Neural-network predictions for real and hypothetical materials (not simulated directly):

According to ML-r2SCAN+rVV10, triclinic C7H6CuIN4 (P-1) has an effective mass of a hole (m*_h) of 8.2 m_0.
According to an ML model of the study of adsorption in HSE06+D4 (starting from r2SCAN's structures), the tetragonal Rh8AsAl3 (001) surface (P4/mmm) has an adsorption energy of hydrogen from HSE06 with the D4 dispersion correction of -0.80 eV.
According to ML-r²SCAN, SrLa7Hf4Zr2N14 (R-3) has an estimated energy band gap of 0.00 eV.
According to ML-r²SCAN, orthorhombic LiSiO4 (Pnma) has a modulus of rigidity (G) of 31.0 GPa.